Estimates for ideal, clean interfaces

Calculations on the Fm-3m PtIn2(110)/I4mm BaSrTi2O6(100) [perovskite (110)] interface with ML-predicted r2SCAN+rVV10 (remark: this method failed a lab check: work of separation) yield a work of separation of 0.89 J/m².

With ML-predicted r2SCAN+rVV10, we obtain for the Fm-3m CrN(100)/I-42m Cu2CdGeSe4(001) interface a work of separation of 0.96 J/m².

Calculations on P21/m Ta2Se3(10-1) on Cmcm CsCuO(100) with ML-predicted r2SCAN+rVV10 (remark: this method failed a lab check: work of separation) yield a work of separation of 0.46 J/m².

Calculations on the Pm-3m LiTl(110)/P6_3/mmc Zr3Al3C5(0001) interface with ML-predicted r2SCAN+rVV10 yield a work of separation of 1.52 J/m².

With ML-predicted r2SCAN+rVV10, we obtain for R3c ZnSnO3(11-20) on Pnma Sb2S3(100) a work of separation of 0.48 J/m².

Calculations on the R-3c NdAlO3(10-14)/P2/c InTaO4(110) interface with ML-predicted r2SCAN+rVV10 yield a work of separation of 2.09 J/m².

With ML-predicted r2SCAN+rVV10, we obtain for Fm-3m PtIn2(111) on P63/mmc Ti2InN(0001) a work of separation of 2.98 J/m².

With ML-predicted r2SCAN+rVV10, we obtain for the Pm-3m ThRh3(100)/I4/mmm In(110) interface a work of separation of 4.04 J/m².

Calculations on Pm-3m MgPd(111) on P63mc ZnS(0001)A [4H polytype] with ML-predicted r2SCAN+rVV10 (remark: this method failed a lab check: work of separation) yield a work of separation of 1.59 J/m².

With ML-predicted r2SCAN+rVV10, we obtain for the Fd-3m Ge(100)/Pnnm FeP2(101) interface a work of separation of 2.17 J/m².

Calculations on Fm-3m K2PtCl6(100) on Fddd InOF(011) with ML-predicted r2SCAN+rVV10 yield a work of separation of 0.35 J/m².

With ML-predicted r2SCAN+rVV10, we obtain for the P-4m2 InGaP2(112) [zincblende (110)]/P4_32_12 Cu2S(101) interface a work of separation of 0.96 J/m².

With ML-predicted r2SCAN+rVV10, we obtain for the Fm-3m LaS(100)/Fm-3m KBr(100) interface (remark: this method failed a lab check: work of separation) a work of separation of 0.31 J/m².

Calculations on the I4mm Pb2ZrTiO6(100) [perovskite (110)]/I-42d CdSnP2(110) interface with ML-predicted r2SCAN+rVV10 yield a work of separation of 1.05 J/m².

Calculations on the P4_132 Mo3Al2C(100)/Im-3m Na(110) interface with ML-predicted r2SCAN+rVV10 yield a work of separation of 1.49 J/m².

With ML-predicted r2SCAN+rVV10, we obtain for the P4/mbm YB4(100)/Ibam Ba2ZnBi2(110) interface (remark: this method failed a lab check: work of separation) a work of separation of 1.61 J/m².

Calculations on Fm-3m Rb2Te(111) on R-3m B6P(01-12) with ML-predicted r2SCAN+rVV10 yield a work of separation of 0.5 J/m².

Calculations on Cmcm Zr3AlN(001) on Cmcm YSi(001) with ML-predicted r2SCAN+rVV10 yield a work of separation of 2.13 J/m².

With ML-predicted r2SCAN+rVV10, we obtain for Pb(111) deposited on Ca-terminated CaSnO3(010) (remark: this method failed a lab check: a work of adhesion's change between two substrates) a work of separation of 0.53 J/m².

Calculations on the P2/c ScNbO4(010)/P6_3mc GaN(10-10) interface with ML-predicted r2SCAN+rVV10 yield a work of separation of 1.91 J/m².

With ML-predicted r2SCAN+rVV10, we obtain for the Pnnm CaBr2(010)/R-3m CdCN2(01-12) interface a work of separation of 0.42 J/m².

With ML-predicted r2SCAN+rVV10, we obtain for the P6_3/mcm Ti5Si3(0001)/P6/mmm NdGa2(0001) interface a work of separation of 3.3 J/m².

Calculations on P6/mmm LaGa2(10-11) on Cmcm NiB(110) with ML-predicted r2SCAN+rVV10 yield a work of separation of 2.9 J/m².

With ML-predicted r2SCAN+rVV10, we obtain for the Pm-3m NbRh3(110)/Pmc2_1 AlGaN2(100) [wurtzite (11-20)] interface (remark: this method failed a lab check: work of separation) a work of separation of 2.81 J/m².